Estimated by a model fitted to DFT

cubic CaF2, complex formed by an antimony-for-calcium substitution and a nickel-for-calcium substitution
functional: ML-predicted HSE06 hybrid DFT
remark: shallow levels aren't counted
(3+/2+) triple donor level above the valence band: 0.2 eV

4H-SiC, complex formed by silicon on the carbon site and a niobium-for-silicon substitution
functional: surrogate HSE06 hybrid DFT
remark: shallow levels aren't counted
(+/0) donor level above the valence band: 1.84 eV